Predictions of a model fitted to DFT for real and hypothetical materials (not simulated directly)

When the (103) Cl10ORb4Ru2 surface [No. 139] (from the bulk band edges) is calculated with ML-r²SCAN+rVV10, the ionization potential (IP) is 5.74 eV.
We ran ML-r²SCAN+U on a (100)-oriented surface of nickel zirconium fluoride (NiZrF6) [No. 225] (from the bulk band edges) and found that its ionization potential (IP) is 9.40 eV.
When a (001)-oriented surface of potassium sodium bismuth oxide (KNa2BiO3) [No. 5] (from the bulk band edges) is calculated with ML-r2SCAN, the ionization potential (IP) is 3.51 eV.
We ran ML-r2SCAN on the (111) surface of Be2SiO4 [Pm-3m] (from the bulk band edges) and found that its ionization potential (IP) is 7.86 eV.
We ran ML-HSE06 on the (20-1) surface of HoMoO4F [P21/c] (from the bulk band edges) (remark: 4f levels left out) and found that its ionization potential (IP) is 9.32 eV.
When the (131) P4Ra5S4 surface [No. 12] (from the bulk band edges) is calculated with ML-HSE06, the ionization potential (IP) is 3.96 eV.
When a (111)-oriented surface of radium copper oxide (Ra5CuO6) [No. 12] (from the bulk band edges) is calculated with ML-r2SCAN, the ionization potential (IP) is 2.59 eV.
When the (10-1) surface of MgGa4O7 [C2/c] (from the bulk band edges) is calculated with ML-HSE06, the ionization potential (IP) is 8.66 eV.